Machine-learning estimates, not calculations

| Formula | Symmetry | System | Theory | Defect-pair binding energy for Hf_Ga(+1) + Te_N(+1) → Hf_Ga–Te_N(+2) [eV] |
|---|---|---|---|---|
| wurtzite GaN | P63mc | Hf_Ga substitutional defect directly beside Te substituting for N | surrogate HSE06 | -0.57 |